Values estimated by a neural network for possibly hypothetical materials:

[ML-r²SCAN+U] rhombohedral AlBiGa2Se6 (space group R3) (remark: without LO-TO splitting): maximum zone-center phonon frequency (no LO-TO splitting) = 316 cm^-1
[ML-r2SCAN meta-GGA] tetragonal Ga8Mg (space group I4/mmm) (remark: without LO-TO splitting): maximum zone-center phonon frequency (no LO-TO splitting) = 217 cm^-1
[ML-r²SCAN0] cubic Be2Ge3O8 (space group P4_332) (remark: without LO-TO splitting): maximum zone-center phonon frequency (no LO-TO splitting) = 960 cm^-1
[ML-r²SCAN+rVV10] cubic K9Mg3Sb5 (space group Fm-3m) (remark: without LO-TO splitting): maximum zone-center phonon frequency (no LO-TO splitting) = 291 cm^-1
[ML-r2SCAN meta-GGA] orthorhombic ordered Ba0.5Ca0.5Al2O4 (space group Imm2) (remark: without LO-TO splitting): maximum zone-center phonon frequency (no LO-TO splitting) = 908 cm^-1
[ML-r2SCAN meta-GGA] orthorhombic CeO16Th7 (space group Fmmm) (remark: without LO-TO splitting): maximum zone-center phonon frequency (no LO-TO splitting) = 594 cm^-1
[ML-r2SCAN meta-GGA] tetragonal FNa5O16Si4Y4 (space group I-4) (remark: without LO-TO splitting): maximum zone-center phonon frequency (no LO-TO splitting) = 988 cm^-1
[ML-r²SCAN+U] rhombohedral Mg2NiO6W (space group R3) (remark: without LO-TO splitting): maximum zone-center phonon frequency (no LO-TO splitting) = 831 cm^-1
[ML-r2SCAN meta-GGA] SrIrTeO6 (space group P312) (remark: without LO-TO splitting): maximum zone-center phonon frequency (no LO-TO splitting) = 680 cm^-1
[ML-r²SCAN0] monoclinic Ba2O6Rb3Sb (space group C2/m) (remark: without LO-TO splitting): maximum zone-center phonon frequency (no LO-TO splitting) = 550 cm^-1
[ML-r2SCAN meta-GGA] monoclinic BaBr2O6 (space group Cc) (remark: without LO-TO splitting): maximum zone-center phonon frequency (no LO-TO splitting) = 843 cm^-1
[ML-r2SCAN meta-GGA] ZnBi2S4 (space group Fd-3m) (remark: without LO-TO splitting): maximum zone-center phonon frequency (no LO-TO splitting) = 311 cm^-1
[ML-r2SCAN meta-GGA] monoclinic MnPdSe4Ti (space group Cm) (remark: without LO-TO splitting): maximum zone-center phonon frequency (no LO-TO splitting) = 283 cm^-1
[ML-PBEsol+U] triclinic Au6CuF22Ir (space group P-1) (remark: without LO-TO splitting): maximum zone-center phonon frequency (no LO-TO splitting) = 640 cm^-1
[ML-r²SCAN+rVV10] trigonal BP (space group P-3m1) (remark: without LO-TO splitting): maximum zone-center phonon frequency (no LO-TO splitting) = 859 cm^-1
[ML-PBEsol+U] monoclinic AgBaO5Pu (space group C2/c) (remark: without LO-TO splitting): maximum zone-center phonon frequency (no LO-TO splitting) = 737 cm^-1
[ML-r²SCAN+U] cubic Al4NiO8Zn (space group F-43m) (remark: without LO-TO splitting): maximum zone-center phonon frequency (no LO-TO splitting) = 771 cm^-1
[ML-r2SCAN meta-GGA] monoclinic ILiO6Sr2 (space group C2/m) (remark: without LO-TO splitting): maximum zone-center phonon frequency (no LO-TO splitting) = 756 cm^-1
[ML-r²SCAN+rVV10] CdAg2HgSe4S4 (space group Pc) (remark: without LO-TO splitting): maximum zone-center phonon frequency (no LO-TO splitting) = 371 cm^-1
[ML-r2SCAN meta-GGA] trigonal Ba10O23Si2Sn3U (space group P-3) (remark: without LO-TO splitting): maximum zone-center phonon frequency (no LO-TO splitting) = 914 cm^-1
[ML-r2SCAN meta-GGA] tetragonal CaK2O12V4 (space group P4/nbm) (remark: without LO-TO splitting): maximum zone-center phonon frequency (no LO-TO splitting) = 1000 cm^-1
[ML-r2SCAN meta-GGA] orthorhombic Ba6Ca7H26 (space group Immm) (remark: without LO-TO splitting): maximum zone-center phonon frequency (no LO-TO splitting) = 1266 cm^-1
[ML-r2SCAN meta-GGA] tetragonal As2CaCo2 (space group P4/nmm) (remark: without LO-TO splitting): maximum zone-center phonon frequency (no LO-TO splitting) = 278 cm^-1
[ML-r2SCAN meta-GGA] tetragonal Cu4In8Yb (space group I4/mmm) (remark: without LO-TO splitting): maximum zone-center phonon frequency (no LO-TO splitting) = 191 cm^-1
[ML-r2SCAN meta-GGA] orthorhombic Cu7Fe3InLa3Te6 (space group Cmcm) (remark: without LO-TO splitting): maximum zone-center phonon frequency (no LO-TO splitting) = 241 cm^-1
[ML-r²SCAN+U] monoclinic CoLiMgO5 (space group C2/c) (remark: without LO-TO splitting): maximum zone-center phonon frequency (no LO-TO splitting) = 892 cm^-1
[ML-r2SCAN meta-GGA] triclinic BC2F2LiO4 (space group P-1) (remark: without LO-TO splitting): maximum zone-center phonon frequency (no LO-TO splitting) = 1779 cm^-1
[ML-r²SCAN+rVV10] tetragonal Ga2MgSe4 (space group I-42m) (remark: without LO-TO splitting): maximum zone-center phonon frequency (no LO-TO splitting) = 318 cm^-1
[ML-r2SCAN meta-GGA] orthorhombic Ba3KO3 (space group Fddd) (remark: without LO-TO splitting): maximum zone-center phonon frequency (no LO-TO splitting) = 332 cm^-1
[ML-r²SCAN+U] Ba2CoNb2O8 (space group C2/c) (remark: without LO-TO splitting): maximum zone-center phonon frequency (no LO-TO splitting) = 840 cm^-1
[ML-r2SCAN meta-GGA] triclinic Mg15O48PtTi16 (space group P1) (remark: without LO-TO splitting): maximum zone-center phonon frequency (no LO-TO splitting) = 773 cm^-1
[ML-r2SCAN meta-GGA] cubic AgSc2 (space group Fd-3m) (remark: without LO-TO splitting): maximum zone-center phonon frequency (no LO-TO splitting) = 251 cm^-1